These calculated values have been blurred a little, so none is exact.

Next is a complex of a N-for-O substitution and a Nb-for-Hf substitution ($\mathrm{N_{O}}$–$\mathrm{Nb_{Hf}}$) in m-HfO$_{2}$, where approximate HSE06 puts the complex binding energy (energy released on pairing) for $\mathrm{N_{O}}$[4+] + $\mathrm{Nb_{Hf}}$[+] ⇌ ($\mathrm{N_{O}}$–$\mathrm{Nb_{Hf}}$)[5+] at -0.46 eV.
Next is K diffusing interstitially in wurtzite AlN (P6$_{3}$mc, hexagonal, 1+ charge state) (remark: r2SCAN's barrier changed by +0.34 eV from the smaller supercell to the larger, so it may not be converged in the cell's size), where approximate HSE06 puts the migration energy for two-dimensional diffusion in the (0 0 1) plane at about 0.7 eV.
Q: What is the approximate HSE06 energy to transfer the dopant from the In$_{0.5}$Al$_{0.5}$As interior to the interface for Te in place of As or P at the interface of In0.5Al0.5As on InP(001) (1.43×10¹⁴ per cm²)? A: -0.10 eV.
For a complex of an Al-for-Hf substitution and an Y-for-Hf substitution ($\mathrm{Al_{Hf}}$–$\mathrm{Y_{Hf}}$) in ferroelectric orthorhombic HfO$_{2}$, the approximate HSE06 (2-/0) charge transition level below the CBM is 4.9 eV.
Modelling ZnSnF$_{6}$(01$\bar{1}$2) with a LaPt$_{2}$(111) overlayer (remark: this method failed a lab check: a barrier's change between two metals on one substrate) with approximate r2SCAN+rVV10 with HSE06 band edges, one finds that the Schottky barrier height for holes is about 6.63 eV.
If approximate HSE06 is used for a complex of a Ga substitutional and a Se substitutional ($\mathrm{Ga_{Si}}$–$\mathrm{Se_{Si}}$) in diamond cubic Si (remark: at or just beyond a band edge in HSE06), the resulting (-/0) charge transition level below the CBM is about 0.16 eV.
For P42/mnm GeO2(110) on F-43m InP(110), the valence-band offset (GeO$_{2}$ minus InP) at the approximate r2SCAN+rVV10 with HSE06 band edges level of theory is about -2.3 eV.
Result for P migration by the interstitial mechanism in GaSb (F-43m, zinc-blende, charge -1) (remark: The final single points moved r2SCAN's barrier by +0.25 eV, so it depends on the k-points, or on which electronic state a run finds), approximate r2SCAN level, ΔE$_{m}$ for 3D migration: 0.85 eV.
Result for Ag diffusing interstitially in orthorhombic YF$_{3}$ (Pnma, orthorhombic, 1+ charge state), approximate HSE06 level, migration energy along [0 1 0]: 0.3 eV.
